Formula & Space group & Functional & Largest shear piezoelectric modulus d [pC/N] \\
\hline
zinc gallium selenide & I$\bar{4}$ & ML-r²SCAN+rVV10 and r²SCAN & 2.42 \\
SrMn2(P2O7)2 & P1 & ML-r²SCAN+U and HSE06 & 20.8 \\
MgMn$_{2}$(Sb$_{2}$O$_{7}$)$_{2}$ & P1 & ML-r²SCAN+U and HSE06 & 8.3 \\
YBiAl$_{2}$S$_{6}$ & Pmn2$_{1}$ & ML-r²SCAN and HSE06 & 14.1 \\
MgZnGe$_{2}$As$_{4}$ & I$\bar{4}$ & ML-r2SCAN & 1.90 \\
ZnAl2Te3O & P1 & ML-r2SCAN & 8.0 \\
SrSiOSe$_{2}$ & P2$_{1}$2$_{1}$2$_{1}$ & ML-r2SCAN & 9.0 \\
ZnIn2SiP4 & I-4 & ML-r2SCAN & 0.92 \\